Within ML-r2SCAN meta-GGA, the Al_Zn–Zn_Al double antisite in Sr3Al3Zn3Rh4Au2 (C2/m, no. 12) (charge: 0) is found to have a ΔE for site exchange of a nearby atom pair of 0.13 eV.
Within ML-r²SCAN+rVV10, Zr and Ba on each other's sites in ZrBaS3 (Pnma) (charge: 0) is found to have a ΔE for site exchange of a nearby atom pair of 3.09 eV.